Task: estimate the ML-HSE06+SOC result for In0.1875Ga0.8125As0.75P0.25/Al0.5625Ga0.4375As on Ge(001) (remark: this method failed a lab check).
Answer: VBM of In0.1875Ga0.8125As0.75P0.25 relative to Al0.5625Ga0.4375As 0.2 eV

Task: estimate the ML-r2SCAN+rVV10 result for Ga4 In2 S9 (No. 36).
Answer: modulus of rigidity 21 GPa

Q: What does ML-r2SCAN+rVV10 with HSE06 band edges give for TiN(001) on Pb-ended PbTiO3(100) (tetragonal perovskite structure)?
A: The Φ_Bn is 0.5 eV.

Q: What does ML-r2SCAN with HSE06 band edges give for the Y5Ge3–GaP(110) interface (remark: this method failed a lab check)?
A: The Φ_Bn is 1.0 eV.